Output of a DFT surrogate for real and hypothetical materials (not first-principles results)

InMg3P [P6422, no. 181] was studied in ML-r2SCAN meta-GGA, where its formation energy equals -0.35 eV/atom. Ba2Li5O5Zr2 [Cmcm, no. 63] was studied in ML-r2SCAN meta-GGA, where its formation energy equals -2.13 eV/atom. Within ML-r²SCAN+rVV10, Lu6ZrSn2B3N2 [Pm-3m] is found to have a formation energy of -1.04 eV/atom. AuCu2Li2O4 [C2/m, no. 12] was studied in ML-r2SCAN meta-GGA, where its formation energy equals -1.07 eV/atom. Within ML-r2SCAN meta-GGA, Co4Y3 [Immm, no. 71] is found to have a formation energy of -0.09 eV/atom. CoCu9La2Ni2 [C2/m, no. 12] was studied in ML-r2SCAN meta-GGA, where its formation energy equals -0.09 eV/atom. Within ML-r²SCAN+rVV10, Bi3SbSe3 [P21/m, no. 11] is found to have a formation energy of -0.25 eV/atom. Within ML-HSE06 hybrid DFT, Hg2S4Si [P4322, no. 95] is found to have a formation energy of -0.43 eV/atom. LaNa14O20Si4Tc [R3m, no. 160] was studied in ML-r2SCAN meta-GGA, where its formation energy equals -2.35 eV/atom. Within ML-r2SCAN meta-GGA, TiFeP3 [P-6m2] is found to have a formation energy of -0.62 eV/atom. O12Se2TlV3 [P63, no. 173] was studied in ML-r2SCAN meta-GGA, where its formation energy equals -1.79 eV/atom. AlHg5 [F-43m, no. 216] was studied in ML-r2SCAN meta-GGA, where its formation energy equals 0.11 eV/atom. CaLa2Pd6Y6 [P-6m2, no. 187] was studied in ML-r2SCAN meta-GGA, where its formation energy equals -0.67 eV/atom. Rh5Ru4V [P4/mmm, no. 123] was studied in ML-r2SCAN meta-GGA, where its formation energy equals -0.11 eV/atom. Within ML-r2SCAN meta-GGA, Hf4NPSi [Cmcm, no. 63] is found to have a formation energy of -1.16 eV/atom. Within ML-r²SCANh, Ba3Cd2Sn3Sb10 [P321] is found to have a formation energy of -0.49 eV/atom. Within ML-r2SCAN meta-GGA, HfIrPdRh [I-4m2, no. 119] is found to have a formation energy of -0.70 eV/atom. Y4Ni3Zn [Pmmn] was studied in ML-r2SCAN meta-GGA, where its formation energy equals -0.35 eV/atom. Au5Cu2Zn5 [C2/m, no. 12] was studied in ML-r2SCAN meta-GGA, where its formation energy equals -0.16 eV/atom. Within ML-r²SCAN+rVV10, PtS5Sr4 [I4/m, no. 87] is found to have a formation energy of -1.96 eV/atom. Ca3O5Zr [P4/nmm, no. 129] was studied in ML-r2SCAN meta-GGA, where its formation energy equals -3.32 eV/atom. Within ML-r2SCAN meta-GGA, AlPu5Si4 [Pbcm, no. 57] is found to have a formation energy of -0.58 eV/atom. Ba3O9Sn2Ti [P-3m1, no. 164] was studied in ML-optB88-vdW, where its formation energy equals -2.72 eV/atom. La3Sb4SrTe4 [P4mm, no. 99] was studied in ML-r²SCAN+rVV10, where its formation energy equals -1.43 eV/atom.